Surrogate-model predictions

* SnO2(110) grown on CuNbO3(110): ML-estimated r2SCAN+rVV10 interface separation energy 1.8 J m-2
* Re(0001) grown on Si2CN4(100): ML-estimated r2SCAN+rVV10 (remark: this method failed a lab check: work of separation) interface separation energy 2.2 J m-2
* Al3Sc(111) on LiF(001): ML-estimated r2SCAN+rVV10 (remark: this method failed a lab check: a work of adhesion's change between two substrates) work of interfacial separation per unit area 0.4 J m-2
* ZrTe2(0001) grown on tetragonal HfO2(101): ML-estimated r2SCAN+rVV10 (remark: this method failed a lab check: work of separation) interface separation energy 0.3 J m-2
* BaCu2Se2(100) grown on BaZrN2(001): ML-estimated r2SCAN+rVV10 interface separation energy 1.6 J m-2
* RuAl(100) grown on TiTc(111): ML-estimated r2SCAN+rVV10 interface separation energy 5.8 J m-2
* P63/mmc BN(0001) on P4/nmm PrOBr(001): ML-estimated r2SCAN+rVV10 interface separation energy 0.3 J m-2
* Cu(111) on BaO(001) (rock salt structure): ML-estimated r2SCAN+rVV10 (remark: this method failed a lab check: a work of adhesion's change between two substrates) work of interfacial separation per unit area 0.8 J m-2
* Ag(100) grown on Fe(111): ML-estimated r2SCAN+rVV10 interface separation energy 2.4 J m-2
* CoGa3(001) grown on ZnTe(110): ML-estimated r2SCAN+rVV10 (remark: this method failed a lab check: work of separation) interface separation energy 1.1 J m-2
* Pa-3 PdAs2(100) on Pm-3m VTc(100): ML-estimated r2SCAN+rVV10 interface separation energy 3.7 J m-2
* Cd(0001) on WB(110): ML-estimated r2SCAN+rVV10 (remark: this method has passed no lab check, and failed one on pairs that react) work of interfacial separation per unit area 1.7 J m-2
* MoB2(10-14) grown on CdGeAs2(100): ML-estimated r2SCAN+rVV10 (remark: this method failed a lab check: work of separation) interface separation energy 1.7 J m-2
* P63/mmc PdTe(10-10) on P42/mnm CrO2(110): ML-estimated r2SCAN+rVV10 interface separation energy 0.8 J m-2
* P6/mmm SrPd5(11-21) on C2/m Ta2Te3(20-1): ML-estimated r2SCAN+rVV10 interface separation energy 1.4 J m-2
* I41md TaAs(101) on Fm-3m Th(110): ML-estimated r2SCAN+rVV10 interface separation energy 2.9 J m-2